Surrogate-model predictions

- Hf0.5Zr0.5O2 in hafnia's polar orthorhombic form, with Hf and Zr in alternate (001) planes, La on the Zr site beside a Ge_Hf substitution: ML-estimated HSE06 (remark: shallow levels aren't counted) transition level for 0/-1 relative to the VBM 0.98 eV
- wurtzite ZnO (P63mc), La_Zn-Be_i pair: estimated HSE06 (remark: shallow levels aren't counted) transition level above valence band (+3/+1) 2.27 eV
- β-Si3N4, P on N's site next to Sn on Si's site: ML-HSE06 (remark: shallow levels aren't counted) +2/0 ionization level above the VBM 1.07 eV
- bixbyite In2O3, complex of Ba substituting for In and a Hf atom occupying an In site: surrogate HSE06 stabilization energy of the pair in Ba_In(-1) + Hf_In(+1) → Ba_In–Hf_In(0) 0.54 eV
- HfO2 (Pca21), B on Hf's site next to a vacancy of O: estimated HSE06 energy lowering upon pairing, B_Hf(-1) + v_O(+2) → B_Hf–v_O(+1) 1.83 eV
- InGaZnO4 (P2/m), S at an O site beside a Ga atom occupying a Zn site, an ordered alloy: estimated HSE06 (remark: shallow levels aren't counted) transition level for +5/+3 relative to the VBM 0.1 eV
- θ-Al2O3 (C2/m), 1NN complex of one W atom in place of a host Al atom with substitutional Be on the Al site: ML-predicted HSE06 binding energy for E_F pinned at the valence band's top 0.17 eV
- hexagonal La2O3, Ge on La's site next to Sn on La's site: ML-predicted HSE06 complex binding energy, Ge_La(-1) + Sn_La(-1) → Ge_La–Sn_La(-2) 0.33 eV
- 4H-SiC, O on the C sublattice adjacent to one Be atom in place of a host C atom: ML-estimated HSE06 binding energy of the complex formed via Be_C(-2) + O_C(+2) → Be_C–O_C(0) 2.36 eV
- bulk 2H-MoS2, one Al atom in place of a host Mo atom directly beside one Cl atom in place of a host S atom: ML-HSE06 binding energy for all-neutral constituents 1.91 eV
- Si2N2O (Cmc21), La at a Si site beside Ge replacing a Si atom: surrogate HSE06 binding energy (positive if they attract) (Ge_Si(0) + La_Si(0) → Ge_Si–La_Si(0)) 0.23 eV
- h-BN (P63/mmc), Cd substituting for B paired with Ta replacing a B atom: ML-predicted HSE06 binding energy (attraction positive) for Cd_B(-1) + Ta_B(0) → Cd_B–Ta_B(-1) 0.76 eV
- wurtzite GaN (P63mc), extra, interstitial C atom next to interstitial H: surrogate HSE06 binding energy (positive if they attract) (C_i(0) + H_i(-1) → C_i–H_i(-1)) 1.94 eV
- zinc-blende ZnS, interstitial Co next to interstitial Na: ML-estimated HSE06 pair binding energy at total charge 0 0.63 eV
- zinc-blende GaAs, Ta at a site normally held by Ga adjacent to the K_i defect: ML-estimated HSE06 neutral binding energy 0.24 eV
- monoclinic ZrO2, 1NN complex of a single Al atom replacing Zr with interstitial O: ML-HSE06 (remark: shallow levels aren't counted) ε(+1/0) referenced to the valence band edge 1.45 eV
- rutile SnO2 (P42/mnm), nearest-neighbor pair of Si on the Sn site and B in place of one Sn atom: ML-estimated HSE06 binding energy for all-neutral constituents 0.7 eV
- Cu2O, mobile interstitial Mn carrying total charge +3, cuprite: surrogate HSE06 migration enthalpy 0.71 eV
- fcc Au, vacancy-mediated Sn_Au (V_Au partner): ML-estimated r2SCAN hopping barrier for long-range diffusion 0.68 eV
- cubic diamond (C), one In atom in place of a host C atom as a nearest neighbour of a single H interstitial: surrogate HSE06 fixed-charge binding energy for In_C(-1) + H_i(+1) → In_C–H_i(0) 2.99 eV
- zinc-blende CdTe, Br interstitial, q = -1: estimated r2SCAN migration barrier 0.81 eV
- TiO2, +2 state of Se_O bound to a nearest-neighbour O vacancy, rutile: estimated r2SCAN energy barrier for diffusion (excluding formation) 1.81 eV
- rock-salt MgO, Ba atom occupying a Mg site next to Nb at a Mg site: ML-estimated HSE06 complex binding energy, Ba_Mg(0) + Nb_Mg(+2) → Ba_Mg–Nb_Mg(+2) 0.13 eV
- zinc-blende GaP (F-43m), Mg substituting for Ga paired with Ti at a site normally held by Ga at nearest-neighbour distance: ML-estimated HSE06 fixed-charge binding energy (q = 0) 0.44 eV